an ML model of a learned potential predicts that Si0.47La0.39Al0.14O1.735 glass has a mass density of 4.12 g/cm3.
ML-DFT-HSE06 gives the (10-13) surface of BiCoSO6 [P-31c] (from the bulk band edges) an ionization potential (IP) of 7.58 eV.
ML-r2SCAN+U gives YNp2O6 [#2] (remark: without LO-TO splitting) a highest phonon wavenumber at q = 0 (without LO–TO splitting) of 608 1/cm.
ML-DFT-r2SCAN gives GaSn2Si4As [#82] (temperature: 300) an average lattice thermal conductivity κL at room temperature without isotope scattering (Boltzmann transport equation, r2SCAN) of 50 W/mK.
ML-r2SCAN+rVV10 gives a stack of two AsF4 monolayers (remark: this method failed a lab check) a W_sep of 0.242 J m⁻².
an ML model of the study of a defect (r2SCAN, against HSE06's band edges) predicts that interstitial H in Cu4Si4As4SeS3 [Pm] (remark: further charges may be stable) has an E_f(defect) at EF = (EV + EC)/2 for the most favorable chemical potentials of 1.52 eV.
ML-DFT-r2SCAN predicts that Sc2Ni3Pt4 [#12] has a free-carrier plasma frequency of 3.31 eV.
ML-r2SCAN+rVV10 gives TaRhPtCu [#119] a modulus of rigidity of 105 GPa.
ML-DFT-r2SCAN gives the (111) surface of CaHf2SnS6 [#12] a surface energy of 0.37 J m⁻².
ML-DFT-r2SCAN gives Ir2Si3Co [#166] a modulus of rigidity of 80 GPa.
ML-r2SCAN+rVV10 with HSE06 band edges gives the Au(110) [Fm-3m]/K3Sb(0001) [P63/mmc] contact, coincidence cell 2 (remark: this method failed a lab check) an n-type barrier height of 0.02 eV.
ML-r2SCAN+rVV10 with HSE06 band edges predicts that the Pd7Se2(100) [P21/c]/HfO2(001) [P42/nmc] contact (remark: this method failed a lab check) has an n-type barrier height of 2.20 eV.
an ML model of the study of a defect (r2SCAN, against HSE06's band edges) predicts that interstitial Al (Al_i) in SrSn3O4 [#190] (remark: further charges may be stable) has an E_f(defect) at EF = (EV + EC)/2 for the most favorable chemical potentials of 4.30 eV.
ML-DFT-r2SCAN predicts that Ag7Sb(SO4)6 [#46] has a predicted electronic band gap of 1.76 eV.
ML-r2SCAN+rVV10 gives C13H15NO2 [#2] an average electron effective mass of 6.4 m₀.
ML-DFT-r2SCAN gives K2Cu3NpS5 [#63] (remark: without LO-TO splitting) a highest phonon wavenumber at q = 0 (without LO–TO splitting) of 347 1/cm.
ML-r2SCAN+rVV10 with HSE06 band edges gives the Ti2AlC(0001) [P63/mmc]/Zn2PN3(100) [Cmc21] contact (remark: this method failed a lab check) an n-type barrier height of 1.46 eV.
ML-DFT-HSE06 predicts that Na3HfTl3F12 [#42] has a high-frequency dielectric constant of 2.47.
ML-r2SCAN+rVV10 predicts that ML HfSe2 contacted by PtTe2 has an unrelaxed work of separation W_sep of 0.26 J m⁻².
ML-DFT-PBEsol gives NbMg3Cr4Al4 [#146] a ΔHf of 0.10 eV per atom.
ML-r2SCAN+rVV10 predicts that ScTh3 [C2/m] has a compression modulus of 56 GPa.
an ML model of the study of a defect (r2SCAN+rVV10, against HSE06's band edges) predicts that interstitial H in PbPtI6 [C2/c] (remark: further charges may be stable) has an E_f(defect) at EF = (EV + EC)/2 for the most favorable chemical potentials of 1.34 eV.
ML-r2SCAN+rVV10 predicts that Sb–Se glass (30 at.% Sb and 70 at.% Se) (remark: a learned potential made the glass) has a mass density of 5.05 g/cm3.
ML-r2SCAN+rVV10 gives Hf0.4Ti0.35Al0.25O1.875 glass (remark: a learned potential made the glass) a tensile modulus of 142 GPa.
ML-r2SCAN, from the Fermi surface gives LaNi2In3 [#191] a ⟨ħω_p⟩ of 4.52 eV.
ML-r2SCAN+rVV10 with HSE06 band edges gives the NiAl(110)/Nb2O5(110) (B-type pentoxide type) interface an n-type barrier height of 0.69 eV.
ML-DFT-HSE06 predicts that NaPrHfS4 [#10] (remark: 4f levels left out) has a predicted electronic band gap of 2.14 eV.
ML-DFT-r2SCAN predicts that the (20-21) surface of Y10OsAl3 [P63/mmc] has a r²SCAN adsorption energy of S of -3.88 eV.
ML-DFT-r2SCAN gives Hf7Mg2Sc16Co2 [#71] a modulus of rigidity of 38.3 GPa.
ML-DFT-r2SCAN gives AlCuAu2 [#123] a predicted electronic band gap of 0.00 eV.
ML-r2SCAN with HSE06 band edges predicts that a Sc-for-In substitution (Sc_In) in IGZO [#160] (remark: further charges may be stable) has an acceptor ionization energy (0/−) of 3.80 eV.
ML-DFT-r2SCAN gives Co3Pt [#38] a ΔHf of -0.06 eV per atom.